Q: What does ML-r²SCAN with HSE06 band edges give for a film of Ni2P on Si (001), with S segregation (remark: this method failed a lab check)?
A: The Schottky barrier to the valence band is 0.70 eV.

Q: What does ML-r²SCAN with HSE06 band edges give for a film of La4Rh3 on InP (001) (remark: this method failed a lab check)?
A: The Schottky barrier to the valence band is 1.35 eV.

Q: What does ML-r²SCAN with HSE06 band edges give for Y5Si3 on GaN(0001) (remark: this method failed a lab check)?
A: The Schottky barrier to the valence band is 2.65 eV.

Task: estimate the ML-r²SCAN with HSE06 band edges result for RuGa on 6H-SiC(0001) (remark: this method failed a lab check).
Answer: Schottky barrier to the valence band 1.67 eV

Q: What does ML-r²SCAN with HSE06 band edges give for a film of RhSi on H-terminated diamond (001) (remark: this method failed a lab check)?
A: The Schottky barrier to the valence band is 0.35 eV.

Task: estimate the ML-r²SCAN with HSE06 band edges result for a film of TaMoN on InP (001) (remark: this method failed a lab check).
Answer: Schottky barrier to the valence band 1.03 eV

Q: What does ML-r²SCAN with HSE06 band edges give for a film of YGa6 on Ga2AsP (110) (remark: this method failed a lab check)?
A: The Schottky barrier to the valence band is 0.80 eV.

Q: What does ML-r²SCAN with HSE06 band edges give for a film of Hf3Si2 on AlGaN2 (0001) (remark: this method failed a lab check)?
A: The Schottky barrier to the valence band is 3.19 eV.

Task: estimate the ML-r²SCAN with HSE06 band edges result for a film of BePd on AlGaN2 (0001) (remark: this method failed a lab check).
Answer: Schottky barrier to the valence band 2.43 eV

Q: What does ML-r²SCAN with HSE06 band edges give for a film of PtGe on O-terminated diamond (111) (remark: this method failed a lab check)?
A: The Schottky barrier to the valence band is 1.51 eV.

Q: What does ML-r²SCAN with HSE06 band edges give for a film of Y5Si3 on α-Ga2O3 (0001) (remark: this method failed a lab check)?
A: The Schottky barrier to the valence band is 4.67 eV.

Q: What does ML-r²SCAN with HSE06 band edges give for CrB on β-Ga2O3(001) (remark: this method failed a lab check)?
A: The Schottky barrier to the valence band is 3.82 eV.

Task: estimate the ML-r²SCAN with HSE06 band edges result for Ti3Ir on N-terminated diamond(001) (remark: this method failed a lab check).
Answer: Schottky barrier to the valence band 1.81 eV

Q: What does ML-r²SCAN with HSE06 band edges give for a film of CoSi on AlGaN2 (000-1) (remark: this method failed a lab check)?
A: The Schottky barrier to the valence band is 2.96 eV.

Q: What does ML-r²SCAN with HSE06 band edges give for a film of RhIn on diamond (110) (remark: this method failed a lab check)?
A: The Schottky barrier to the valence band is 1.15 eV.

Task: estimate the ML-r²SCAN with HSE06 band edges result for a film of NbGa3 on Ge (001) (remark: this method failed a lab check).
Answer: Schottky barrier to the valence band 0.12 eV

Q: What does ML-r²SCAN with HSE06 band edges give for a film of YAg on c-BN (001) (remark: this method failed a lab check)?
A: The Schottky barrier to the valence band is 2.53 eV.

Q: What does ML-r²SCAN with HSE06 band edges give for ReSi on ZnO(0001) (remark: this method failed a lab check)?
A: The Schottky barrier to the valence band is 3.08 eV.

Q: What does ML-r²SCAN with HSE06 band edges give for a film of NbCrN on AlGaSb2 (001) (remark: this method failed a lab check)?
A: The Schottky barrier to the valence band is 0.33 eV.

Task: estimate the ML-r²SCAN with HSE06 band edges result for GdSi on 3C-SiC(110) (remark: this method failed a lab check; 4f levels left out).
Answer: Schottky barrier to the valence band 1.58 eV

Task: estimate the ML-r²SCAN with HSE06 band edges result for a film of MoNi4 on InAlP2 (001) (remark: this method failed a lab check).
Answer: Schottky barrier to the valence band 1.08 eV

Q: What does ML-r²SCAN with HSE06 band edges give for YSi on c-BN(001) (remark: this method failed a lab check)?
A: The Schottky barrier to the valence band is 2.49 eV.

Q: What does ML-r²SCAN with HSE06 band edges give for WB on AlN(000-1) (remark: this method failed a lab check)?
A: The Schottky barrier to the valence band is 3.44 eV.

Q: What does ML-r²SCAN with HSE06 band edges give for a film of MoN on Si (001) (remark: this method failed a lab check)?
A: The Schottky barrier to the valence band is 0.63 eV.

Q: What does ML-r²SCAN with HSE06 band edges give for a film of Rh2Si on 6H-SiC (000-1) (remark: this method failed a lab check)?
A: The Schottky barrier to the valence band is 1.92 eV.

Task: estimate the ML-r²SCAN with HSE06 band edges result for a film of LaSi2 on diamond (110) (remark: this method failed a lab check).
Answer: Schottky barrier to the valence band 1.17 eV

Q: What does ML-r²SCAN with HSE06 band edges give for a film of Hf5Ge3 on ZnO (000-1) (remark: this method failed a lab check)?
A: The Schottky barrier to the valence band is 2.42 eV.

Q: What does ML-r²SCAN with HSE06 band edges give for a film of Hf3Ge2 on ZnS (001) (remark: this method failed a lab check)?
A: The Schottky barrier to the valence band is 2.28 eV.

Q: What does ML-r²SCAN with HSE06 band edges give for a film of MoNi3 on diamond (001) (remark: this method failed a lab check)?
A: The Schottky barrier to the valence band is 0.97 eV.

Task: estimate the ML-r²SCAN with HSE06 band edges result for a film of TaRh3 on AlN (000-1) (remark: this method failed a lab check).
Answer: Schottky barrier to the valence band 3.17 eV

Task: estimate the ML-r²SCAN with HSE06 band edges result for ZrNi3 on ZnTe(110) (remark: this method failed a lab check).
Answer: Schottky barrier to the valence band 1.04 eV

Task: estimate the ML-r²SCAN with HSE06 band edges result for a film of ErPt2 on O-terminated diamond (001) (remark: this method failed a lab check; 4f levels left out).
Answer: Schottky barrier to the valence band 1.72 eV